We used a machine-learned model to estimate what the named method would give for every value below; these are not calculations or measurements. Some random noise has been added.

Next is the Al_Ge substitutional defect at an interface site in the Nb3Ge/Ge(111) stack (remark: an idealized interface), where ML-r2SCAN puts the segregation energy (negative when the best interface site is more stable than a site inside the semiconductor) at -0.9 eV.
The ML-r2SCAN functional places the interface segregation energy (referenced to the dopant inside the semiconductor, negative if the best interface site attracts it) for the Cl_i defect at the interface that Si(001) forms with YZn (remark: an idealized interface) at -5.7 eV.
Within ML-r2SCAN, the interfacial segregation energy for a substitutional Ga atom sitting between the YGe (CrB type) film and the Si(111) surface (remark: an idealized interface) comes to about -0.7 eV.
According to ML-r2SCAN, the segregation energy (best interface site versus semiconductor bulk, negative values favour pile-up) for one In atom in place of a host Si atom at the interface of Si(001) with an overlayer of RhGa (remark: an idealized interface) equals -1.6 eV.
As for the Ga-on-Si substitution at the Si(111) face beneath a layer of Rh (remark: an idealized interface), the interface segregation energy (referenced to the dopant inside the semiconductor, negative if the best interface site attracts it) with ML-r2SCAN comes out at -0.7 eV.
